Rough figures, taken from calculations and perturbed at random.

For a-Y$_{0.33}$Si$_{0.67}$/Si interface model 4 with As_Si in plane 1 (site 1, 4 Si in the first shell), the approximate r2SCAN (VASP, relaxed) segregation energy relative to the bulk is about -0.42 eV.
Entry for the Ga_Ge substitutional defect with 1 Ti, 2 Ge and 1 Si nearest neighbors at site 3 in plane 1 of Si$_{0.5}$Ge$_{0.5}$/a-Ti$_{0.33}$(Si,Ge)0.67 interface sample 2: approximate r2SCAN (Ansatz, on VASP's structure) segregation energy relative to the bulk = 0.1 eV.
At the approximate r2SCAN (VASP, relaxed) level, the segregation energy relative to the bulk for the P-on-Ge substitutional defect with 6 Ti and 1 Ge neighbours in the amorphous Ti$_{0.50}$(Si,Ge)0.50 overlayer on Si$_{0.5}$Ge$_{0.5}$ (contact sample 6, site 8) is -2.44 eV.
What does approximate r2SCAN (VASP, relaxed, spin orbit: False) give for the segregation energy relative to the bulk of a-Ni$_{0.50}$Si$_{0.50}$/Si interface model 3 with In_Si in plane 3 (site 1, 4 Si in the first shell)? about 0.2 eV.
Checked the approximate r2SCAN (VASP, relaxed) segregation energy relative to the bulk for a-Ti$_{0.50}$Si$_{0.50}$/Si interface model 3 with Sb_Si in plane 3 (site 1, 4 Si in the first shell) and got about 0.0 eV.
The approximate r2SCAN (VASP, relaxed) number for the segregation energy relative to the bulk of the Se-on-Si substitution with 8 Ti and 1 Si neighbours in the film of the a-Ti$_{0.50}$Si$_{0.50}$-on-Si contact (site 8, sample 7) is -1.6 eV.
The segregation energy relative to the bulk that approximate HSE06 + SOC assigns to Al substituting for Ge in the amorphous layer at the Ti$_{0.50}$(Si,Ge)0.50/Si$_{0.5}$Ge$_{0.5}$ interface (site 3, coordinated by 4 Ti, 2 Ge and 1 Si, sample 4) is -0.64 eV.
The predicted segregation energy relative to the bulk for Sb for Ge in plane 5 (site 3, with 2 Ge and 2 Si as neighbours) at a contact of amorphous Ti0.50(Si,Ge)0.50 on Si0.5Ge0.5, sample 22, using approximate r2SCAN (VASP, relaxed), is about -0.4 eV.
For the As dopant occupying the Ge position surrounded by 1 Ti and 3 Si within amorphous Ti$_{0.50}$(Si,Ge)0.50 in contact with Si$_{0.5}$Ge$_{0.5}$ (site 3 of sample 7), the segregation energy relative to the bulk at the approximate HSE06 + SOC level of theory is about -1.2 eV.
In the approximate r2SCAN (Ansatz, unrelaxed) description of the gallium dopant replacing silicon at site 2 of plane 2, next to 1 Ti, 2 Ge and 2 Si atoms, at the interface between Si$_{0.5}$Ge$_{0.5}$ and amorphous Ti$_{0.50}$(Si,Ge)0.50 (sample 2), the segregation energy relative to the bulk is -0.7 eV.
The approximate HSE06 + SOC functional places the segregation energy relative to the bulk for P for Si in plane 3 (site 1, with 2 Ge and 2 Si as neighbours) at a contact of amorphous Ti0.50(Si,Ge)0.50 on Si0.5Ge0.5, sample 2 at about -0.86 eV.
For the Se_Si defect coordinated to 1 Ge and 3 Si at site 2 in plane 3 of Si$_{0.5}$Ge$_{0.5}$/a-Ti$_{0.33}$(Si,Ge)0.67 junction sample 4, we find the approximate HSE06 (VASP, unrelaxed) segregation energy relative to the bulk to be -0.5 eV.
Going by approximate HSE06 + SOC, the segregation energy relative to the bulk for a-Co$_{0.50}$Si$_{0.50}$/Si interface model 2 with As_Si in plane 3 (site 3, 4 Si in the first shell) should be about -0.94 eV.
System: a-Ti$_{0.33}$Si$_{0.67}$/Si interface model 2 with Se_Si in plane 1 (site 2, 4 Si in the first shell); functional: approximate r2SCAN (VASP, relaxed); segregation energy relative to the bulk: about -1.29 eV.
In the approximate HSE06 + SOC description of the Si/amorphous Mo$_{0.33}$Si$_{0.67}$ interface (sample 1) with Sb in place of Si at site 3 of layer 2 (neighboring atoms: 1 Mo and 4 Si), the segregation energy relative to the bulk is about -0.97 eV.
The approximate r2SCAN (VASP, relaxed) result for the segregation energy relative to the bulk of Sb for Ge in plane 4 (site 3, with 1 Ge and 3 Si as neighbours) at a contact of amorphous Ti0.50(Si,Ge)0.50 on Si0.5Ge0.5, sample 2 is -0.58 eV.
